Estimates for ideal, clean interfaces

[ML-estimated r²SCAN+rVV10] rock-salt MgO (100) with a cubic GaSb (100) overlayer: work of separation = 0.62 J/m²
[ML-estimated r²SCAN+rVV10] cubic RbCaF₃ (110) with an orthorhombic BaTiO₃ (010) overlayer: work of separation = 1.13 J/m²
[ML-estimated r²SCAN+rVV10] Pm-3m TbMg(100) on Pm-3m CsPbCl3(110) (remark: this method failed a lab check: work of separation): work of separation = 2.13 J/m²
[ML-estimated r²SCAN+rVV10] cubic Fe₄N (111) with an orthorhombic ZrGe₂ (010) overlayer: work of separation = 3.77 J/m²
[ML-estimated r²SCAN+rVV10] P63/mmc PtSn(10-10) on P4/mmm MnPd(001): work of separation = 2.95 J/m²
[ML-estimated r²SCAN+rVV10] P-6m2 MoP(10-10) on P63/mmc Tc(10-11): work of separation = 4.45 J/m²
[ML-estimated r²SCAN+rVV10] P63/mcm Zr5Al3C(10-10) on Pnnm PtGe2(110): work of separation = 2.85 J/m²
[ML-estimated r²SCAN+rVV10] hexagonal GaS (0001) with a NaCl-type ThGe (100) overlayer (remark: this method failed a lab check: work of separation): work of separation = 0.46 J/m²
[ML-estimated r²SCAN+rVV10] Pm-3m PaIr3(100) on Pm-3m HfIr3(110): work of separation = 5.39 J/m²
[ML-estimated r²SCAN+rVV10] Nb (110)/Ca-terminated CaSnO₃ (010) stack (remark: this method failed a lab check: a work of adhesion's change between two substrates): work of separation = 1.66 J/m²
[ML-estimated r²SCAN+rVV10] Pnma TiB(001) on Fdd2 Sr3As4(110) (remark: this method failed a lab check: work of separation): work of separation = 2.61 J/m²
[ML-estimated r²SCAN+rVV10] R-3m Pt2Te3(0001) on P-3m1 CaCd2As2(0001) (remark: this method failed a lab check: work of separation): work of separation = 0.44 J/m²
[ML-estimated r²SCAN+rVV10] I4/mmm TiAl3(001) on P4/mmm MnPt(001): work of separation = 4.64 J/m²
[ML-estimated r²SCAN+rVV10] P-3m1 SrZn2As2(10-11) on Pm-3m Mg3NF3(100): work of separation = 0.68 J/m²
[ML-estimated r²SCAN+rVV10] tetragonal BaHfN₂ (001) with a cubic MgS (100) overlayer: work of separation = 0.6 J/m²
[ML-estimated r²SCAN+rVV10] tetragonal Ba₂ZrO₄ (001) with a tetragonal TiAl₃ (001) overlayer (remark: this method failed a lab check: work of separation): work of separation = 1.12 J/m²
[ML-estimated r²SCAN+rVV10] trigonal Pr₂O₃ (0001) with an orthorhombic Ag₂GeS₃ (010) overlayer: work of separation = 1.13 J/m²
[ML-estimated r²SCAN+rVV10] CsCl-type TbZn (100) with a marcasite-type NiSb₂ (101) overlayer: work of separation = 2.59 J/m²
[ML-estimated r²SCAN+rVV10] tetragonal TeO₂ (110) with a trigonal Pr₂O₃ (0001) overlayer: work of separation = 1.27 J/m²
[ML-estimated r²SCAN+rVV10] rhombohedral LaCuO₃ (112̄0) with a cubic CoAl (110) overlayer: work of separation = 3.8 J/m²
[ML-estimated r²SCAN+rVV10] hexagonal TaB₂ (101̄1) with a pyrite-type PdAs₂ (111) overlayer: work of separation = 2.16 J/m²
[ML-estimated r²SCAN+rVV10] monoclinic TaSb₂ (201̄) with a hexagonal Pt₂B (101̄0) overlayer: work of separation = 1.95 J/m²
[ML-estimated r²SCAN+rVV10] rhombohedral InF₃ (011̄2) with a rhombohedral CaSnF₆ (011̄2) overlayer: work of separation = 1.4 J/m²
[ML-estimated r²SCAN+rVV10] Ce (111)/Hf-terminated HfB₂ (0001) stack (remark: this method has passed no lab check, and failed one on pairs that react): work of separation = 3.1 J/m²